Properties predicted by machine learning for materials that may not exist (not calculations).

Calculations on the titanium(0001)/monolayer arsenene contact with ML-r²SCAN+rVV10 yield an unrelaxed work of separation W$_{sep}$ of 4.20 J/m2.

With ML-G0W0 with spin-orbit coupling, we obtain for trigonal Sr$_{3}$Ga$_{3}$SbHf$_{2}$O$_{14}$ in P321 an estimated band-gap energy of 6.11 eV.

With ML-r²SCAN+rVV10 with HSE06 band edges, we obtain for the titanium dioxide (100) [P4$_{2}$/mnm]/cadmium diphosphide (100) interface a barrier height for holes going from TiO$_{2}$ to CdP$_{2}$ of -2.50 eV.

With ML-GGA-PBEsol, we obtain for the orthorhombic UPt$_{2}$Si$_{2}$ (131) surface in Fmmm a surface formation energy of 1.57 J/m2.

With ML-r²SCAN with HSE06 band edges, we obtain for H in an interstitial position in orthorhombic CuBSe$_{2}$ in Pna2$_{1}$ (growth conditions most conducive to defect formation) (remark: further charges may be stable) a ΔH$_{f}$ (E$_{F}$ = E$_{VBM}$ + E$_{g}$/2) of 1.04 eV.

With ML-r²SCAN, we obtain for tetragonal ScMoN in P4/nmm a bulk elastic modulus of 219 GPa.

With ML-r²SCAN, we obtain for hexagonal Ac$_{6}$GeBi$_{2}$SbSe$_{7}$ in P6$_{3}$/mmc a formation enthalpy of -1.81 eV atom⁻¹.

Calculations on the junction between strontium zirconate and potassium tantalate grown on SrTiO$_{3}$(001) with an ML model of a dielectric-dependent hybrid with spin–orbit coupling (remark: this method failed a lab check) yield a barrier height for holes going from SrZrO$_{3}$ to KTaO$_{3}$ of -0.10 eV.